Calculated results with some random noise added

1. ferroelectric orthorhombic HfO2, F occupying one O site and a single C atom replacing O side by side: approximate HSE06 (remark: the host may rearrange around C_O–F_O(+7); C_O–F_O(+7) may not be converged; the host may rearrange around C_O–F_O(+5); C_O–F_O(+5) may not be converged) ε(+7/+5) referenced to the valence band edge 2.2 eV
2. alpha-Al2O3 (R-3c), N-on-O substitution in the first coordination shell of a single Mg atom replacing Al: approximate HSE06 thermodynamic charge transition level (+3/+2) from the valence band 1.03 eV
3. wurtzite AlN (P63mc), Ti_Al-Zr_Al pair: approximate HSE06 fixed-charge binding energy for Ti_Al(-1) + Zr_Al(-1) → Ti_Al–Zr_Al(-2) 0.85 eV
4. monoclinic ZrO2, F atom occupying an O site paired with La replacing a Zr atom: approximate HSE06 (remark: the host may rearrange around F_O–La_Zr(+2); the host may rearrange around La_Zr(+1)) binding energy (positive if they attract) (F_O(+1) + La_Zr(+1) → F_O–La_Zr(+2)) 0.09 eV
5. Ga2O3 (C2/m), Cr interstitial with charge +3, β-phase, unpaired electrons: 3: approximate r2SCAN (remark: In r2SCAN a form with the displaced host atom further from the guest, or the host further rearranged, lies up to 0.3 eV below the lowest compact form; By the program's test, r2SCAN's top is a crossing of two electronic states, and not a smooth saddle) migration barrier (along [0 0 1]) 1.2 eV
6. 4H-SiC, S on C's site next to interstitial N: approximate HSE06 depth of the +1/-1 level below the CBM 0.61 eV
7. diamond cubic Si (Fd-3m), Si monovacancy immediately neighbouring the F interstitial: approximate HSE06 position of the 0/-1 level above the VBM 0.98 eV